Predictions of a model fitted to DFT for known or invented materials (not simulated directly):

With ML-r²SCAN, we obtain for RhAgBi (space group F-43m) a states at Fermi level of 0.6 per eV per atom.